# ML estimates for known or invented materials

[ML-HSE06] Cu5As2O10 [P21/c]: ε_inf = 3.85
[ML-HSE06, on the structure from r²SCAN+U] PuH2CP2O6 [C2/m]: ε_inf = 3.17
[ML-r2SCAN] Cs2NaAs3O9 [Cc]: ε_inf = 2.54
[ML-HSE06] NaSm3GeS7 [Cm]: ε_inf = 5.91
[ML-r²SCAN and HSE06] Li3CoSn2O8 [P-1, triclinic]: ε_inf = 4.55
[ML-r2SCAN] Li3Ag4Mg6In7S20 [Cmc21, orthorhombic]: r2SCAN high-frequency relative permittivity = 5.18
[ML-r²SCAN0] HoAlF6 [Fm-3m, cubic]: ε_inf = 1.91
[ML-HSE06, on the structure from r²SCAN+U] RbGdSi2O6 [P3]: ε_inf = 2.68
[ML-r2SCAN] Y4Al7CrIn4O24 [P-1, triclinic]: r2SCAN high-frequency relative permittivity = 3.94
[ML-HSE06] Ba3Mg3Ta2ZnO12 [P2/m, monoclinic]: ε_inf = 3.85
[ML-r2SCAN] Sr3Sn2O7 [Cmc21, orthorhombic]: r2SCAN high-frequency relative permittivity = 3.73
[ML-HSE06] La3WO6(YO3) [P63, hexagonal]: ε_inf = 4.13
[ML-HSE06] Mg2VIn7Te2Se10 [Pmc21, orthorhombic]: ε_inf = 6.90
[ML-r2SCAN] La2AlRhO6 [P21/c, monoclinic]: ε_inf = 5.67
[ML-r2SCAN] C15H12O7 [P-1, triclinic]: r2SCAN high-frequency relative permittivity = 2.99
[ML-r²SCAN+U and HSE06] CaMn4O8 [P42/mnm, tetragonal]: ε_inf = 5.54